Fm-3m KBr(100) on Aea2 Si2CN4(100) was studied in ML-r²SCAN+rVV10 (remark: this method failed a lab check), where its separation work equals 0.4 J/m2.